Approximate values from a learned model for possibly hypothetical materials (not first-principles results)

With ML-r2SCAN meta-GGA, we obtain for Ba2La2O5 (C2/m) a 44 component of the elastic stiffness tensor in Voigt notation of 38.6 GPa.
With ML-r²SCAN shifted to the HSE06 gap, we obtain for Nd3TaO7 (Pnma) an optical birefringence (λ → ∞) of 0.033.